Estimates, from a fitted model

# ML-estimated resistivity ρ [μΩ cm]; ML-estimated total thermal conductivity [W/(m K)]; ML-estimated formation enthalpy [eV/atom]; ML-estimated linear thermal expansion coefficient [10⁻⁶/K]; ML-estimated volume per atom [Å³]
Cu₄P, 32.2, 24.1, -0.08, 17.3, 12.44
Ni₀.₂₉Au₀.₇₁, 8.3, 90, 0.03, 14.3, 15.15
IrW₂, 40.9, 23.4, -0.10, 6.0, 15.17
trigonal Mo₁₂C₅ (P-31m), 53, 21.5, -0.11, 6.3, 12.47
SmSiIr (P4/nmm), 99, 10.5, -1.0, 8.1, 19.31
MgRu₂Sb₂, 62, 13.6, -0.32, 11.2, 18.61
Na₅Ca₃N, 10.1, 74, -0.29, 38.0, 33.7
ZnBi₃, 104, 8.3, -0.03, 17.2, 29.5